{"compound": "hexagonal Ba9Y3Ti4Pd6O33", "space_group": "P6_3/mmc", "method": "ML-r²SCAN", "resistivity at 300 K [μΩ cm]": 122}
{"compound": "orthorhombic BaSr2Pt2Si2", "space_group": "Immm", "method": "ML-r²SCAN", "resistivity at 300 K [μΩ cm]": 49}
{"compound": "tetragonal Pd5TlSi", "space_group": "P4/mmm", "method": "ML-PBEsol with spin–orbit coupling", "resistivity at 300 K [μΩ cm]": 9.2}
{"compound": "hexagonal NbHf3Be4Ge4", "space_group": "P-6m2", "method": "ML-r²SCAN", "resistivity at 300 K [μΩ cm]": 19.1}
{"compound": "rhombohedral Pd2AuBi4", "space_group": "R-3m", "method": "ML-r²SCAN", "resistivity at 300 K [μΩ cm]": 22.9}
{"compound": "rhombohedral YPd4Al3", "space_group": "R-3m", "method": "ML-r²SCAN", "resistivity at 300 K [μΩ cm]": 15.2}
{"compound": "monoclinic Nb2Ga5Te5Pd2", "space_group": "Pm", "method": "ML-r²SCAN", "resistivity at 300 K [μΩ cm]": 101}
{"compound": "cubic Zn6Pd16Si7", "space_group": "Fm-3m", "method": "ML-r²SCAN", "resistivity at 300 K [μΩ cm]": 47}
{"compound": "UNi2Pt2", "space_group": "I4/mmm", "method": "ML-PBEsol", "resistivity at 300 K [μΩ cm]": 29.9}
{"compound": "monoclinic Cr3SnN", "space_group": "Cc", "method": "ML-r²SCAN", "resistivity at 300 K [μΩ cm]": 87}
{"compound": "orthorhombic Ba4TiGa2W", "space_group": "Pnma", "method": "ML-r²SCAN", "resistivity at 300 K [μΩ cm]": 202}
{"compound": "orthorhombic Tl2Rh3Ga5", "space_group": "Ibam", "method": "ML-r²SCAN", "resistivity at 300 K [μΩ cm]": 70}